Estimates, from a fitted model

Columns: ML-estimated electrical resistivity [μΩ cm]; ML-estimated polycrystalline shear modulus [GPa]; ML-estimated formation enthalpy [eV/atom]; ML-estimated bulk modulus B [GPa]
Cd2Ho [P6/mmm], 30.2 33.0 -0.38 62
AlRu3, 51 88 -0.22 247
B2GePd2Pr, 93 60 -0.65 153
GaPd2S [P6_3/mmc], 59 31.6 -0.61 113
Mn2GaF2, 187 33.3 -1.7 72